Estimates, from a fitted model

Columns: ML-estimated modulus of elasticity [GPa]; ML-estimated melting point T_m [K]
erbium lutetium oxide (ErLuO₃), 203 2600
TaOs0.6Fe1.4Ge, 253 1900
Dy-Co-Mg compound Dy₂.₇CoMg₂.₃, 60 960
Ta-Mn compound Ta₁.₁Mn₁.₉ (space group P6₃/mmc, #194), 253 2000
Ge₂Br₂O, 22.1 560
gallium copper potassium sulfide (GaCu₀.₉K₀.₁S₂), 86 1400
Sm6H4O11, 126 1600
Ti₀.₁Sn₀.₉Se₂O₈, 58 800